Machine-learning estimates

Ca$_{4}$Pt [I4$_{1}$/amd, #141] | ML-r2SCAN | estimated VBM–CBM gap 0.00 eV
Ga$_{3}$SbSe$_{3}$ [R3m, #160] | ML-r²SCAN+rVV10 | estimated VBM–CBM gap 0.63 eV
MgHf$_{2}$ [P6$_{3}$/mmc, #194] | ML-r2SCAN | estimated VBM–CBM gap 0.00 eV
C$_{12}$H$_{17}$PS$_{3}$ [P2$_{1}$, #4] | ML-r²SCAN+rVV10 | estimated VBM–CBM gap 3.16 eV